Properties predicted by machine learning for known or invented materials (not calculations):

## Sc(0001) deposited on B2O3(01−11) (trigonal boria structure)
ML-r2SCAN+rVV10 results
remark: this method failed a lab check
W_sep: 1.46 J/m^2

## Sr2Sn(100) covered by AlGaN2(010) [wurtzite (10-10)]
ML-r2SCAN+rVV10 with HSE06 band edges results
valence band lineup (AlGaN2 measured from Sr2Sn): -2.44 eV

## KCuUTe3 (Cmcm)
ML-r2SCAN+rVV10 results
enthalpy of formation: -0.95 eV atom⁻¹

## Ti0.2Co0.18Ge0.27Si0.35 glass
ML-r2SCAN results
remark: a learned potential made the glass
gravimetric density: 5.55 g/cm^3

## Ag2Bi4O7 (I41cd)
ML-HSE06 results
estimated bandgap energy: 2.23 eV

## amorphous In31Sn29Al23Au17 oxide
ML-r2SCAN results
remark: a learned potential made the glass
static relative permittivity εr: 14.3

## LaPtSb2 (P21/c), (001) surface
ML-r2SCAN+rVV10 results
surface energy per unit area: 0.91 J/m^2

## lead vanadium oxide Pb2V3O9 (P1)
ML-r2SCAN+U results
electron effective mass m*: 6.1 m_e

## RbPu2Te4 (P2/m)
ML-r2SCAN+rVV10 results
Drude plasma energy ħΩ_p: 1.14 eV

## AgLaOS(102) covered by LaP(100)
ML-r2SCAN+rVV10 with HSE06 band edges results
valence band lineup (LaP measured from AgLaOS): 1.18 eV

## intermetallic Ba2InSn3 (P-3m1), (01-13) slab
ML-r2SCAN results
surface energy per unit area: 0.45 J/m^2

## RbOH (P2_1/c), (011) slab, from the bulk band edges
ML-r2SCAN results
VBM depth below vacuum: 3.96 eV